ML estimates for real and hypothetical materials (not first-principles results):

Nb4MoCu intermetallic [P4/mmm, tetragonal] was studied in ML-r2SCAN, where its cohesive energy of the solid equals 5.87 eV/atom. CaMg3Zr5 intermetallic [P4mm, tetragonal] was studied in ML-r2SCAN, where its cohesive energy of the solid equals 3.92 eV/atom. Lu3GeTe2 [Immm, orthorhombic] was studied in ML-r2SCAN+rVV10, where its cohesive energy of the solid equals 5.18 eV/atom. sulfur monoxide (SO) [P-1, triclinic] was studied in ML-r2SCAN+rVV10, where its cohesive energy of the solid equals 3.69 eV/atom. Within ML-r2SCAN, Sr2Ca2AgP2Au9 [Cmmm, orthorhombic] is found to have a cohesive energy of the solid of 3.66 eV/atom. LiAl4In3SeS7 [Pmm2, orthorhombic] was studied in ML-r2SCAN+rVV10, where its cohesive energy of the solid equals 4.11 eV/atom. CaLa2Y4MnP [R3m] was studied in ML-r2SCAN, where its cohesive energy of the solid equals 4.01 eV/atom. niobium cobalt germanide (Nb12CoGe3) [P-4m2, tetragonal] was studied in ML-r2SCAN, where its cohesive energy of the solid equals 6.13 eV/atom. Al2RhCu3 intermetallic [R-3m, rhombohedral] was studied in ML-r2SCAN, where its cohesive energy of the solid equals 4.42 eV/atom. cesium lutetium zinc sulfide (CsLuZnS3) [Cmcm, orthorhombic] was studied in ML-r2SCAN, where its cohesive energy of the solid equals 4.28 eV/atom. Y4FeB4Pd [C2, monoclinic] was studied in ML-r2SCAN, where its cohesive energy of the solid equals 5.52 eV/atom. SrAl2(PO4)3 [R-3c, rhombohedral] was studied in ML-r2SCAN, where its cohesive energy of the solid equals 5.75 eV/atom. Within ML-r2SCAN, strontium yttrium copper sulfide (SrYCuS3) [Cmcm, orthorhombic] is found to have a cohesive energy of the solid of 5.06 eV/atom. Y2ZnGa intermetallic [I4mm, tetragonal] was studied in ML-r2SCAN, where its cohesive energy of the solid equals 3.65 eV/atom. Within ML-r2SCAN, Zr7Cr4Cu4Au49 intermetallic [Fm-3m, cubic] is found to have a cohesive energy of the solid of 3.94 eV/atom. hafnium vanadium silicide (HfV2Si4) [P1, triclinic] was studied in ML-r2SCAN, where its cohesive energy of the solid equals 5.41 eV/atom.